hexagonal Y3Hf3In4Si4Rh6 [P-6], (11-21) face by ML-r²SCAN => electron work function 4.1 eV
tetragonal LaNiRhB2C [I-4m2], (116) face by ML-r²SCAN => electron work function 3.5 eV
monoclinic GeIr2Te3 [P21], (001) face by ML-r²SCAN+rVV10 => electron work function 4.8 eV
HfTa2CoGa3 [Cmcm], (130) surface by ML-r²SCAN => electron work function 4.4 eV
Sc2Au3 [P4/nmm], (105) surface by ML-r²SCAN+rVV10 => electron work function 4.0 eV
Hf5ZrN4 [C2/m], (111) surface by ML-r²SCAN+rVV10 => electron work function 3.3 eV
tetragonal HfNbNi2 [I4], (100) face by ML-r²SCAN => electron work function 4.2 eV
La9Ga3C2 [P-3m1], (10-10) surface by ML-r²SCAN => electron work function 2.7 eV
antiperovskite Ni3InN, (111) face by ML-GGA-PBEsol => electron work function 5.0 eV
monoclinic La2C2Cl [C2/c], (101) face by ML-r²SCAN => electron work function 2.3 eV
Zr3CuS [Cmcm], (010) surface by ML-r²SCAN => electron work function 3.7 eV
orthorhombic KNaBi5Sb2 [Pnma], (112) face by ML-r²SCAN => electron work function 3.8 eV